Machine-learning estimates for materials that may not exist (not simulated directly).

* Dy2FeSi2 in C2/m, (001) surface: ML-DFT (r2SCAN) specific surface energy 1.25 J/m²